We used a machine-learned model to estimate what the named method would give for every value below; these are not calculations or measurements. Some random noise has been added.

Result for a dopant-vacancy complex of composition Bi2BV in diamond cubic Si, surrogate HSE06 hybrid DFT level, total association energy (energy released when the vacancy and all dopants come together, all species neutral): 4.4 eV.
Checked the surrogate HSE06 hybrid DFT interstitial binding energy (relative to the existing neutral cluster and a distant neutral interstitial, positive if bound) for diamond-cubic Ge (No. 227) containing interstitial Na attached to a vacant site bordered by one B in substitutional positions and got 2.4 eV.
Estimated binding energy of the added interstitial for the defect in diamond-cubic germanium made by adding one H atom in an interstitial position to a vacant site bordered by four Te in substitutional positions (remark: all defects neutral) (surrogate HSE06 hybrid DFT): about 1.0 eV.
Within the surrogate HSE06 hybrid DFT approximation, the binding energy Eb (neutral pair from neutral constituents, positive = bound) for Na on Si's site next to Y on Si's site in diamond cubic Si (Fd-3m) takes the value about 3.2 eV.
Turning to an extra Na atom between lattice sites attached to the Mg3V complex in diamond-cubic Ge (Fd-3m), the surrogate HSE06 hybrid DFT capture energy (drop in energy on adding one neutral interstitial to the neutral cluster) amounts to 1.3 eV.
As for substitutional Sr neighboring the N interstitial in α-germanium, the binding energy (positive if they attract) (between neutral defects) with surrogate HSE06 hybrid DFT comes out at about 1.8 eV.
The short answer is that the surrogate HSE06 hybrid DFT pairing energy (neutral pair from neutral constituents, positive = bound) for the Li(Si)-Zr(Ge) associate in zinc-blende Si0.5Ge0.5 (ordered alloy structure) is 2.1 eV.
What does surrogate HSE06 hybrid DFT give for the pair binding energy (neutral pair from neutral constituents, energy released on pairing) of B on Ge's site next to interstitial Zr in diamond-cubic Ge (Fd-3m)? about 1.2 eV.
Question: For Al_Si-H_Ge in zincblende Si0.5Ge0.5 (modeled as an ordered alloy), what is the binding energy (positive if they attract) (between neutral defects) in surrogate HSE06 hybrid DFT? Answer: 1.5 eV.
We report the surrogate HSE06 hybrid DFT E_bind (neutral pair from neutral constituents, positive = bound) for the complex formed by an interstitial Sc atom and an interstitial Pt atom in zinc blende Si0.5Ge0.5 (atomically ordered alloy) as about 1.1 eV.
